Machine-learning estimates, not calculations

Compound, Theory, Remark, Interface separation energy [J m-2]
D03 LaMg3(110)/orthorhombic Zr2Se(100) interface, surrogate r²SCAN+rVV10, -, 1.54
Pnma CoB(001) on Im-3m V(100), surrogate r²SCAN+rVV10, -, 5
cubic LaZn(100)/orthorhombic CaTi2O4(010) interface, surrogate r²SCAN+rVV10, -, 2.02
Cmcm VB(010) on I-42d CuBS2(101), surrogate r²SCAN+rVV10, this method failed a lab check: work of separation, 3.08
ferroelectric orthorhombic ZrO2(100)/columbite CaNb2O6(010) interface, surrogate r²SCAN+rVV10, -, 2.13
rhombohedral MgAl2Se4(0001)/hexagonal BN(0001) interface, surrogate r²SCAN+rVV10, -, 0.29
orthorhombic SiS2(110)/orthorhombic InVO4(011) interface, surrogate r²SCAN+rVV10, -, 0.23
hexagonal Ni3N(11-21)/tetragonal CdAs2(100) interface, surrogate r²SCAN+rVV10, this method failed a lab check: work of separation, 1.93